Output of a DFT surrogate for materials that may not exist:

With ML-r²SCAN, we obtain for IrPt$_3$B$_2$ (space group Pm, No. 6) a compression modulus of 251 GPa. Calculations on Ga$_2$AlS$_3$ (space group R3, No. 146) with ML-r²SCAN+U+rVV10 yield a compression modulus of 32 GPa. Calculations on Ca$_2$ZnGe$_2$ (space group C2/m, No. 12) with ML-r²SCAN yield a compression modulus of 55 GPa. Calculations on AgAuSn$_6$ (space group R$\bar{3}$, No. 148) with ML-r²SCAN yield a compression modulus of 56 GPa. With ML-PBEsol, we obtain for Li42HfMn2Ag14Sb7 (space group I-4m2) a compression modulus of 37 GPa. With ML-r²SCAN, we obtain for Y$_5$ZnSi$_4$Ni$_2$Sn$_2$ (space group Pmm2, No. 25) a compression modulus of 92 GPa. With ML-r²SCAN, we obtain for NiPdZn (space group Cm, No. 8) a compression modulus of 172 GPa. With ML-r²SCAN+rVV10, we obtain for CrTa2Te6 (space group C2/m) a compression modulus of 32 GPa.